Estimated by a model fitted to DFT

surrogate r2SCAN+rVV10 run on YPt₃ (100) with a PdCu₃ (100) overlayer finished: work of separation = 4 J/m²
surrogate r2SCAN+rVV10 run on BaNiO₃ (10-10) with a LaPt₂ (111) overlayer (remark: this method failed a lab check: work of separation) finished: work of separation = 3 J/m²